Predictions of a model fitted to DFT for real and hypothetical materials (not first-principles results):

cesium zirconium iodide CsZr₂I₉ (P2/c, monoclinic) / ML-r²SCAN+rVV10 / atomization energy per atom with SOC: 3.2 eV atom⁻¹
La₂Au₄GaSn intermetallic (P3̄m1, trigonal) / ML-DFT-r2SCAN / atomization energy per atom with SOC: 4.3 eV atom⁻¹